Estimates from a network trained on simulations:

When Mn2Al4Si5Se18 (Cccm) is calculated with ML-HSE06, the optical dielectric constant is 5.3. When barium calcium lanthanum arsenide (BaCa2LaAs3) (C222) is calculated with ML-HSE06, the optical dielectric constant is 9.